Estimated by a model fitted to DFT

tantalum (110) deposited on pentatungsten trisilicide (101) (W5Si3 structure)
functional: estimated r2SCAN+rVV10
remark: this method has passed no lab check, and failed one on pairs that react
interfacial cleavage energy: 4.8 J m⁻²

tin disulfide (0001)/Sr₂ZnN₂ (001) interface
functional: estimated r2SCAN+rVV10
work of separation (WoS): 0.7 J m⁻²

cubic hafnium oxide (110)/MgSe₂ (110) interface
functional: estimated r2SCAN+rVV10
work of separation (WoS): 1.3 J m⁻²

dititanium nitride (210)/LaRh (111) interface
functional: estimated r2SCAN+rVV10
work of separation (WoS): 2.9 J m⁻²

Pm-3m BaSnO3(110) on I-4 ZnAl2Te4(100)
functional: estimated r2SCAN+rVV10
work of separation (WoS): 0.4 J m⁻²

titanium diantimonide (110)/As₂SO₆ (001) interface
functional: estimated r2SCAN+rVV10
remark: this method failed a lab check: work of separation
work of separation (WoS): 0.8 J m⁻²

C2/m NbSb2(10-1) on Pmn21 Te2SO7(010)
functional: estimated r2SCAN+rVV10
remark: this method failed a lab check: work of separation
work of separation (WoS): 0.2 J m⁻²

Na(110) on N-ended Ta2N(0001) (ε-Fe2N structure)
functional: estimated r2SCAN+rVV10
remark: this method has passed no lab check, and failed one on pairs that react
interfacial cleavage energy: 1.4 J m⁻²

sodium (100)/osmium (0001) interface
functional: estimated r2SCAN+rVV10
work of separation (WoS): 1.7 J m⁻²

trinickel silicide (111)/Ti₃O (0001) interface
functional: estimated r2SCAN+rVV10
work of separation (WoS): 5.3 J m⁻²

yttrium (0001) deposited on magnesium titanate (0001) (ilmenite structure)
functional: estimated r2SCAN+rVV10
remark: this method failed a lab check: a work of adhesion's change between two substrates
interfacial cleavage energy: 2.3 J m⁻²

Fm-3m ScB12(110) on P21/m ZrSe3(001)
functional: estimated r2SCAN+rVV10
remark: this method failed a lab check: work of separation
work of separation (WoS): 1.4 J m⁻²

chrome carbide (100)/cubic cadmium sulfide (110) interface
functional: estimated r2SCAN+rVV10
remark: this method failed a lab check: work of separation
work of separation (WoS): 2.1 J m⁻²

Ca₃VN₃ (001)/lithium arsenide (0001) interface
functional: estimated r2SCAN+rVV10
work of separation (WoS): 1 J m⁻²

tin (100) deposited on nickel germanide (111) (MnP structure)
functional: estimated r2SCAN+rVV10
remark: this method has passed no lab check, and failed one on pairs that react
interfacial cleavage energy: 1.3 J m⁻²

tantalum monoboride (001)/Ag₃Sn (021) interface
functional: estimated r2SCAN+rVV10
work of separation (WoS): 2.6 J m⁻²

VIr₃ (100)/CuRhO₂ (011̄2) interface
functional: estimated r2SCAN+rVV10
remark: this method failed a lab check: work of separation
work of separation (WoS): 3.8 J m⁻²

dicalcium silicide (001)/LiTa₃O₈ (110) interface
functional: estimated r2SCAN+rVV10
work of separation (WoS): 1.5 J m⁻²

tetragonal hafnium oxide (101)/iron diarsenide (001) interface
functional: estimated r2SCAN+rVV10
work of separation (WoS): 1.1 J m⁻²

lithium fluoride (100)/lead(II) oxide (100) interface
functional: estimated r2SCAN+rVV10
work of separation (WoS): 0.3 J m⁻²

CuZn(110) on RuB2(110) (ruthenium diboride structure)
functional: estimated r2SCAN+rVV10
remark: this method has passed no lab check, and failed one on pairs that react
interfacial cleavage energy: 3 J m⁻²

P-3m1 Ge2Sb2Te5(0001) on P3121 GeO2(10-10)
functional: estimated r2SCAN+rVV10
work of separation (WoS): 0.6 J m⁻²

BiTi₈O₇ (010)/Mg₂NF (101) interface
functional: estimated r2SCAN+rVV10
remark: this method failed a lab check: work of separation
work of separation (WoS): 0.9 J m⁻²

Pnma NiGe(001) on Fm-3m Rb2TeCl6(110)
functional: estimated r2SCAN+rVV10
remark: this method failed a lab check: work of separation
work of separation (WoS): 0.4 J m⁻²